Estimated by a model fitted to DFT

At the ML-estimated r2SCAN+rVV10 level, ThRh₃(110) [Pm3̄m] grown on B(112̄0) [R3̄m] (remark: this method failed a lab check: work of separation) shows a work of separation of 4 J/m².

At the ML-estimated r2SCAN+rVV10 level, AgGaS₂(101) [I4̄2d] grown on Rb₂Te(110) [Fm3̄m] shows a work of separation of 0.6 J/m².

At the ML-estimated r2SCAN+rVV10 level, Zr(0001) on ZnF2(100) (rutile structure) (remark: this method has passed no lab check, and failed one on pairs that react) shows a work of separation of 2.9 J/m².

At the ML-estimated r2SCAN+rVV10 level, P42/mnm RuO2(101) on R-3m Sr3P2O8(0001) (remark: this method failed a lab check: work of separation) shows a work of separation of 0.7 J/m².

At the ML-estimated r2SCAN+rVV10 level, Cmce CoGe2(110) on P4/mmm Sr2Nb5O9(001) shows a work of separation of 1.8 J/m².

At the ML-estimated r2SCAN+rVV10 level, Fd-3m Lu2Sn2O7(110) on Pm-3m ScF3(110) shows a work of separation of 1.1 J/m².

According to ML-estimated r2SCAN+rVV10, Bi₃Se₄(0001) [R3̄m] grown on Cu₂CdSnTe₄(101) [I4̄2m] (remark: this method failed a lab check: work of separation) has a work of separation of 0.4 J/m².

At the ML-estimated r2SCAN+rVV10 level, TiB(101) [Pnma] grown on HgPo(100) [Fm3̄m] shows a work of separation of 3 J/m².

According to ML-estimated r2SCAN+rVV10, MgGeN₂(100) [Pna2₁] grown on Cs₂O(101̄4) [R3̄m] has a work of separation of 0.9 J/m².

At the ML-estimated r2SCAN+rVV10 level, Pnma SrGd2O4(100) on R-3m RbLuSe2(0001) shows a work of separation of 0.9 J/m².

At the ML-estimated r2SCAN+rVV10 level, CrO₂(101) [P4₂/mnm] grown on Ta₅B₆(010) [Cmmm] shows a work of separation of 3 J/m².

At the ML-estimated r2SCAN+rVV10 level, Fm-3m Co(100) on R-3m SnSb2Te4(0001) (remark: this method failed a lab check: work of separation) shows a work of separation of 1.9 J/m².